A fitted model's guesses (not calculations):

ML-r2SCAN gives the NbCrN–ZnO(000-1) interface an interface energy per unit area of -2.4 J/m^2.